These calculated values have been blurred a little, so none is exact.

Density functional theory with approximate r2SCAN (Ansatz, relaxing) puts the E_seg per defect for a Σ17(223) grain boundary in Cu with Si in hole 1 and Si in hole 2 and its roomy atom taken out at -0.54 eV.
The table lists the approximate r2SCAN (VASP, on a learned potential's structure, coarse mesh) E_seg per defect for a Σ11(113) GB in Ir with two H interstitials (sites 1 and 2) and substitutional P at the compressed site as -0.1 eV.
When a (20-23) grain boundary of ruthenium whose interstitial holes 1 and 3 are both filled by O is treated with approximate r2SCAN, the E_seg per defect is -1.36 eV.
For a Σ7(123) grain boundary in W with O in hole 1, we find the approximate LDA (VASP, on a learned potential's structure) E_seg per defect to be -2.89 eV.
